Calculated results with some random noise added

Crystal	Space group	Case	Method	Remark	-2/-3 level, VBM-referenced [eV]
4H-SiC	P63mc	carbon in place of one silicon atom paired with a vacancy on the silicon site	approximate HSE06	C_Si–v_Si can rearrange into a lower defect	3.11